Task: estimate the ML-r2SCAN with HSE06 band edges result for interstitial H in GaAlAsP [R3m] (in the growth that favours it most) (remark: further charges may be stable).
Answer: formation energy (E_F = E_g/2) 2.05 eV

Q: What does an ML model of the study of a defect (r2SCAN, against HSE06's band edges, with one trapped carrier's self-interaction removed) give for V_O in Ca3TiO5 [P1, #1] (remark: further charges may be stable)?
A: The defect formation energy for a midgap Fermi level, minimized over the allowed atomic chemical potentials is -1.54 eV.

Q: What does an ML model of the study of a defect (r2SCAN, against HSE06's band edges, with one trapped carrier's self-interaction removed) give for Ir_Ti in strontium titanium oxide [Amm2, #38] (remark: further charges may be stable)?
A: The defect formation energy for a midgap Fermi level, minimized over the allowed atomic chemical potentials is 0.25 eV.

Q: What does an ML model of the study of a defect (r2SCAN, against HSE06's band edges) give for interstitial Br in Ta4Ga3Co3Cu3Sb3Os [C2/m] (remark: further charges may be stable)?
A: The defect formation energy for a midgap Fermi level, minimized over the allowed atomic chemical potentials is 4.02 eV.